Estimates for ideal, clean interfaces

Formula  Functional  Remark  Work of separation [J/m²]
film of neodymium hexaboride (111) (Pm-3m) on silicon diselenide (100) (Ibam)  estimated r2SCAN+rVV10  this method failed a lab check: work of separation  0.3
ruthenium (0001) deposited on SnO2-terminated barium stannate (001) (cubic perovskite structure)  estimated r2SCAN+rVV10  this method failed a lab check: a work of adhesion's change between two substrates  2
R-3m RbDyS2(11-20) on Pnma SnS(100)  estimated r2SCAN+rVV10  -  0.5
film of actinium (111) (Fm-3m) on zirconium (0001) (P6_3/mmc)  estimated r2SCAN+rVV10  -  2.3
film of LaRh2 (110) (Fd-3m) on hafnium diboride (0001) (P6/mmm)  estimated r2SCAN+rVV10  -  4.9
film of chromium aluminum carbide (10-10) (P6_3/mmc) on silver bromide (110) (Fm-3m)  estimated r2SCAN+rVV10  this method failed a lab check: work of separation  0.9
Fm-3m LiBr(100) on F-43m YNiBi(110)  estimated r2SCAN+rVV10  -  0.5
film of LaMg2 (100) (Fd-3m) on nickel antimonide (10-11) (P6_3/mmc)  estimated r2SCAN+rVV10  -  2.4
P6/mmm ScB2(10-11) on F-43m ScPtSb(110)  estimated r2SCAN+rVV10  this method failed a lab check: work of separation  2.3
film of lutetium (10-11) (P6_3/mmc) on calcium chromate (100) (I4_1/amd)  estimated r2SCAN+rVV10  this method failed a lab check: work of separation  3.8
film of zirconium trialuminide (101) (I4/mmm) on AuZn (110) (Pm-3m)  estimated r2SCAN+rVV10  -  2.7
film of bismuth iridate (100) (Fd-3m) on potassium bromide (100) (Fm-3m)  estimated r2SCAN+rVV10  this method failed a lab check: work of separation  0.3
Pna21 BiInO3(100) on F-43m InP(110)  estimated r2SCAN+rVV10  -  1.3
P4/mmm PdHg(110) on Pm-3m Ti3AlC(100)  estimated r2SCAN+rVV10  -  2.6
film of Cu3Al (100) (Pmmn) on calcium (111) (Fm-3m)  estimated r2SCAN+rVV10  -  2.1
strontium (001) deposited on hafnium disilicide (111) (C49 structure)  estimated r2SCAN+rVV10  this method has passed no lab check, and failed one on pairs that react  1.8
film of iridium (100) (Fm-3m) on thallium chloride (100) (Pm-3m)  estimated r2SCAN+rVV10  this method failed a lab check: work of separation  0.9
film of gallium arsenide (100) (F-43m) on gallium phosphide (110) (F-43m)  estimated r2SCAN+rVV10  -  1.5
film of MnPd (001) (P4/mmm) on ScRh3 (110) (Pm-3m)  estimated r2SCAN+rVV10  -  4.7
Ca(001) on TiAl-ended Ti3AlC(111) (antiperovskite structure)  estimated r2SCAN+rVV10  this method has passed no lab check, and failed one on pairs that react  1.8
film of iridium (111) (Fm-3m) on palladium silicide (11-21) (P-62m)  estimated r2SCAN+rVV10  -  4.3
film of iron(II,III) oxide (100) (Fd-3m) on nickel monoboride (110) (Cmcm)  estimated r2SCAN+rVV10  -  2.1
film of discandium carbide (01-11) (P-3m1) on zinc metasilicate (110) (C2/c)  estimated r2SCAN+rVV10  this method failed a lab check: work of separation  2.3
P6/mmm SrAg5(10-10) on Pmn21 WTe2(001)  estimated r2SCAN+rVV10  -  1
film of ZrNi3 (10-10) (P6_3/mmc) on barium hydride (100) (Pnma)  estimated r2SCAN+rVV10  this method failed a lab check: work of separation  2
P6/mmm ScB2(11-20) on F-43m ScPtSb(110)  estimated r2SCAN+rVV10  this method failed a lab check: work of separation  2.6
film of Co2MnGa (110) (Fm-3m) on tantalum disulfide (0001) (P6_3/mmc)  estimated r2SCAN+rVV10  -  1.7
silver (001) deposited on B-terminated tantalum diboride (0001) (aluminium diboride structure)  estimated r2SCAN+rVV10  this method has passed no lab check, and failed one on pairs that react  2.2
film of zirconium digermanide (010) (Cmcm) on yttrium sesquicarbide (100) (I-43d)  estimated r2SCAN+rVV10  -  2.4
film of barium magnesium niobate (10-12) (P-3m1) on strontium cyanamide (11-20) (R-3m)  estimated r2SCAN+rVV10  -  1.3
Pnnm CrB4(001) on P42/mnm TiO2(110)  estimated r2SCAN+rVV10  this method failed a lab check: work of separation  1.6
film of CaO2H2 (0001) (P-3m1) on lithium chloride (100) (Fm-3m)  estimated r2SCAN+rVV10  -  0.3